Surrogate-model predictions

orthorhombic Cu2SnTe3(010) on tetragonal AlInAs2(100) [zincblende (110)] | ML-estimated r2SCAN+rVV10 (remark: this method failed a lab check: work of separation) | work of separation: 1.23 J m⁻²
α-Ti3AlC2(0001) on cubic InP(111)B | ML-estimated r2SCAN+rVV10 (remark: this method failed a lab check: work of separation) | work of separation: 3.66 J m⁻²
orthorhombic AgCuS(010) on cubic CaS(100) | ML-estimated r2SCAN+rVV10 | work of separation: 0.38 J m⁻²
Pm-3m BaNbO3(100) on P4/nmm PaAs2(001) | ML-estimated r2SCAN+rVV10 | work of separation: 1.81 J m⁻²
cubic Mo3Ge(100) on cubic TiN(100) | ML-estimated r2SCAN+rVV10 | work of separation: 2.33 J m⁻²
cubic LuMg(111) on hexagonal Zn(0001) | ML-estimated r2SCAN+rVV10 | work of separation: 2.37 J m⁻²
rhombohedral LaCuO2(01-12) on cubic SrTiO3(100) | ML-estimated r2SCAN+rVV10 | work of separation: 1.62 J m⁻²
pyrochlore Bi2Ir2O7(100) on tetragonal TeO2(100) | ML-estimated r2SCAN+rVV10 (remark: this method failed a lab check: work of separation) | work of separation: 0.78 J m⁻²
tetragonal NbP(101) on CsCl-type SmRh(110) | ML-estimated r2SCAN+rVV10 | work of separation: 3.11 J m⁻²
tetragonal Mo5Ge3(100) on fcc Rh(111) | ML-estimated r2SCAN+rVV10 | work of separation: 3.45 J m⁻²
trigonal Ta2C(10-10) on MoSi2-type OsAl2(101) | ML-estimated r2SCAN+rVV10 (remark: this method failed a lab check: work of separation) | work of separation: 4.5 J m⁻²
Fd-3m LuRh2(100) on I-4 Cu2ZnSnS4(001) | ML-estimated r2SCAN+rVV10 (remark: this method failed a lab check: work of separation) | work of separation: 2.98 J m⁻²